Rough figures, taken from calculations and perturbed at random

approximate HSE06 run on monoclinic HfO2 [P21/c], La on Hf's site next to W on Hf's site (remark: the host may rearrange around La_Hf(+2)) finished: binding energy (positive if they attract) (Fermi level at the host's own trapped hole's level) = -0.37 eV
approximate HSE06 run on diamond cubic Si [Fd-3m], In on Si's site next to In on Si's site finished: binding energy (positive if they attract) (In_Si(-1) + In_Si(0) → In_Si–In_Si(-1)) = 0.39 eV
approximate HSE06 run on sapphire (aluminum(III) oxide), substitutional N on the O site adjacent to a vacant Al site (remark: N_O–v_Al(-4) may not be converged; N_O–v_Al can rearrange into a lower defect; v_Al can rearrange into a lower defect) finished: binding energy (positive if they attract) (Fermi level at the conduction band's bottom) = -1.38 eV
approximate HSE06 run on 3C-carborundum, substitutional Be on the Si site finished: transition level below conduction band (0/-1) = 1.9 eV